Estimates, from a fitted model

Columns: ML-estimated energy gap [eV]; ML-estimated Debye characteristic temperature [K]; ML-estimated static dielectric constant; ML-estimated total thermal conductivity [W/(m K)]; ML-estimated formation enthalpy [eV per atom]
Cd0.97Zn0.03S: 2.45, 218, 9, 9.0, -0.79
Sc0.95Ca0.05I3O9 (P6_3, no. 173): 4.41, 264, 13, 1.38, -1.01
BaHgGeS4: 3.12, 200, 12, 0.74, -1.04
P3Ru2: 0.87, 564, 27, 17.5, -0.58
Ca3Li2Se4O12: 5.19, 342, 7.7, 1.77, -1.99
Fe(NOSe)2 (C2/m, no. 12): 2.22, 224, 7.7, 2.79, -0.30
Cs3Ba2Sb7Se14: 1.44, 154, 35, 0.453, -0.78
Na8TiO6: 3.63, 497, 10, 2.73, -2.00